Estimated by a model fitted to DFT

crystal	method	ideal work of separation [J/m^2]
Fe2P-type Pd2Si(0001) covered by hexagonal Tb(0001)	surrogate r2SCAN+rVV10	3.78
tetragonal Ba2ZnN2(101) covered by hexagonal CaIn2P2(0001)	surrogate r2SCAN+rVV10	1.02